Machine-learning estimates, not calculations

1. Ti$_2$GaC(0001)/In(001) interface: ML-predicted r2SCAN+rVV10 W$_{sep}$ 3.14 J/m2
2. Mo$_3$Al$_2$C(110)/YB$_2$(11$\bar{2}$0) interface: ML-predicted r2SCAN+rVV10 W$_{sep}$ 3.75 J/m2